A fitted model's guesses for real and hypothetical materials

SrGa3Ir13Rh (C2/m) by ML-DFT-r2SCAN → interband ε$_2$ at 5 eV 7.52
VZn$_{15}$ (Cmmm) by ML-DFT-r2SCAN → interband ε$_2$ at 0.75 eV 60
HfTaGeZn (F-43m) by ML-DFT-r2SCAN → DFT+SOC formation energy -0.22 eV/atom
amorphous Si-N-O (32 at.% N and 5 at.% O, balance Si, density 2.511 g/cm³) by ML-r2SCAN with HSE06's shift (remark: a learned potential made the glass; this method failed a lab check) → refractive index at a wavelength of 633 nm 3.11